Surrogate-model predictions

According to ML-HSE, a Si–W defect pair (Si_Al–W_Al) in sapphire (Al₂O₃) has a binding energy of the complex (energy released on pairing) for Si_Al (q = +1) + W_Al (q = +2) → (Si_Al–W_Al) (q = +3) of -0.71 eV.
At the ML-estimated HSE level, a vacancy–N defect pair (V_Ga–Nᵢ) in wurtzite GaN (space group P6₃mc) (remark: shallow levels aren't counted) shows a (+/0) level's depth below the conduction band minimum of 2.12 eV.
At the surrogate HSE level, a P–Fe defect pair (P_O–Feᵢ) in anatase (TiO₂) (remark: shallow levels aren't counted) shows a (7+/6+) level relative to the valence band maximum of 2.01 eV.
At the estimated HSE level, a Hf–La defect pair (Hf_Ga–La_Ga) in zinc-blende GaP shows a binding energy of the complex (energy released on pairing) for Hf_Ga (q = +1) + La_Ga (q = 0) → (Hf_Ga–La_Ga) (q = +1) of 0.06 eV.
According to surrogate r²SCAN, V_Ta-mediated B_Ta diffusion in cubic Ta (space group Im-3m) (bcc) has a migration barrier of 1.32 eV.
At the ML-estimated HSE level, a Nb–Ni defect pair (Nb_Ge–Niᵢ) in quartz-type GeO₂ shows a binding energy of the complex (energy released on pairing) for neutral defects of 0.36 eV.
According to ML-estimated HSE, an In–Si defect pair (In_Sn–Si_Sn) in alpha-SnO (space group P4/nmm) has a binding energy of the complex (energy released on pairing) for In_Sn (q = -1) + Si_Sn (q = 0) → (In_Sn–Si_Sn) (q = -1) of 0.07 eV.
According to ML-predicted HSE, an As–F defect pair (As_Zn–F_O) in monoclinic InGaZnO₄ (space group P2/m) (ordered alloy) (remark: shallow levels aren't counted) has a (2+/0) level relative to the valence band maximum of 2.9 eV.
According to ML-predicted HSE, Si on C's site next to Zn on C's site in 4H-SiC (space group P63mc) (remark: shallow levels aren't counted) has a (2+/+) level relative to the valence band maximum of 0.57 eV.
At the ML-predicted HSE level, a N–Cu defect pair (N_O–Cuᵢ) in low quartz (SiO₂) (remark: shallow levels aren't counted) shows a (+/0) level relative to the valence band maximum of 3.06 eV.
According to surrogate r²SCAN, Br migration by the vacancy mechanism in Al (space group Fm-3m) (fcc, on Al's site, paired with a vacancy of Al) has a migration barrier of 0.98 eV.
At the estimated HSE level, a B–Ta defect pair (B_N–Ta_B) in h-BN (remark: shallow levels aren't counted) shows a (-/2-) level relative to the valence band maximum of 5.32 eV.
At the ML-estimated HSE level, a Be–O defect pair (Be_In–Oᵢ) in cubic In₂O₃ shows a binding energy of the complex (energy released on pairing) for neutral defects of 1.43 eV.
According to surrogate HSE, a Li–Cr defect pair (Li_Hf–Crᵢ) in ferroelectric orthorhombic HfO₂ (remark: shallow levels aren't counted) has a (2-/3-) level relative to the valence band maximum of 4.71 eV.
At the estimated HSE level, Y on Ga's site next to interstitial Na in beta-Ga2O3 (space group C2/m) shows a binding energy of the complex (energy released on pairing) for Y_Ga (q = 0) + Naᵢ (q = +1) → (Y_Ga–Naᵢ) (q = +1) of 0.08 eV.
At the estimated r²SCAN level, migration of the W interstitial in orthorhombic YF₃ (space group Pnma) (orthorhombic, charge state +3) shows a migration barrier of 2.14 eV.